- amorphous Ta84La16 oxide: ML-r2SCAN with HSE06's shift (remark: a learned potential made the glass; this method failed a lab check) predicted Tauc band gap 4.74 eV
- amorphous GeSbTeS (atomic ratio Ge:Sb:Te:S = 9:65:9:17): ML-r2SCAN with HSE06's shift (remark: a learned potential made the glass; this method failed a lab check) predicted Tauc band gap 0.29 eV